Wherever a method is named below, the value is a machine-learned estimate of what it would give, not a calculation or measurement. Some random noise has been added.

The neutral-pair binding energy (positive when the pair is more stable than its separate neutral parts) that estimated HSE06 assigns to a defect pair in zinc-blende InP with the Ga-on-In substitution next to an interstitial Pd atom is 0.59 eV.
Q: What is the estimated HSE06 pair binding energy (energy of the isolated neutral defects minus that of the neutral pair) for interstitial F immediately neighbouring the B_i defect in Y2O3 (Ia-3)? A: 4.52 eV.
Question: For the B interstitial next to a vacancy left by a missing B atom in BAs, what is the pair stabilization energy (energy saved by combining two neutral defects into a neutral complex) in estimated HSE06? Answer: about 6.37 eV.
If you need the pair binding energy (neutral charge states, negative if unbound) for the C_O substitutional defect in the first coordination shell of Bi substituting for O in TiO2 (P42/mnm), estimated HSE06 gives 2.01 eV.
With estimated HSE06, the binding energy (separated minus paired, all defects neutral) for Ca on the W sublattice adjacent to a single Al adatom in monolayer WSe2 is 1.7 eV.
Estimated HSE06 predicts the pair binding energy (neutral charge states, negative if unbound) for a defect pair in GeO2 (P3121) with one Ru atom in place of a host Ge atom next to H on the O sublattice to be 1.55 eV.
The estimated HSE06 defect-defect binding energy for C on the O sublattice with interstitial Na as its nearest neighbour in tetragonal SrTiO3 (remark: all defects neutral) is about 3.1 eV.
Using estimated HSE06, we find that the binding energy (neutral pair relative to its separate neutral parts, positive if bound) for a pair of adjacent defects in monolayer WS2 comprising an adsorbed Ru atom and the S adatom is 3.06 eV.
Next is the nearest-neighbour configuration of one La atom in place of a host Si atom and the Zr monovacancy in ZrSiO4 (I41/amd), where estimated HSE06 puts the neutral complex binding energy at 3.7 eV.
As for an added Mn atom on top of the layer directly beside a single H adatom in monolayer WS2, the neutral-pair binding energy with estimated HSE06 comes out at 2.85 eV.
For the binding energy (energy released when two neutral defects form a neutral pair) for the nearest-neighbour configuration of an extra Cu atom on the monolayer and Fe at a site normally held by Mo in monolayer MoS2, the estimated HSE06 value is 1.4 eV.
For the defect formed when the V_O defect captures one Fe atom in an interstitial position in In2O3, the defect-pair binding energy (all species neutral, positive for attraction) expected from estimated HSE06 is 0.3 eV.
Question: For the first-neighbour pair formed by an extra vanadium atom between lattice sites and As at a site normally held by Ge in quartz-type GeO2, what is the neutral-pair binding energy in estimated HSE06? Answer: 2.1 eV.
Density functional theory with estimated HSE06 puts the pairwise binding energy for one Sb atom in place of a host Zn atom and an extra Sc atom between lattice sites side by side in ZnS (remark: all defects neutral) at 2.86 eV.
Density functional theory with estimated HSE06 puts the binding energy for the O_N substitutional defect and C at a site normally held by N side by side in BN (F-43m) (remark: all defects neutral) at 3.8 eV.
The pair binding energy (energy of the isolated neutral defects minus that of the neutral pair) obtained with estimated HSE06 for the nearest-neighbour configuration of an extra Ti atom between lattice sites and substitutional N on the O site in hexagonal La2O3 is 4.35 eV.
Entry for monolayer MoTe2 containing one As atom in place of a host Mo atom and Sr substituting for Te as nearest neighbours: estimated HSE06 binding energy (separated minus paired, all defects neutral) = 2.1 eV.
Estimated HSE06 puts the pair binding energy (neutral charge states, negative if unbound) for the nearest-neighbour configuration of Se substituting for N and W at a site normally held by B in cubic BN at about -0.17 eV.
